These calculated values have been blurred a little, so none is exact

Calculations on the (O_C + Al_Si) complex in 3C-silicon carbide with approximate HSE yield a binding energy of the complex for EF at the CBM (energy cost of separating the pair) of 1.55 eV.